Learned estimates of DFT results for materials that may not exist (not calculations)

CsDyMgTe₃ (cesium dysprosium magnesium telluride) (Cmcm, No. 63), (021) surface plane, from the bulk band edges / ML-DFT-HSE06 (remark: 4f levels left out) / ionisation energy 4.78 eV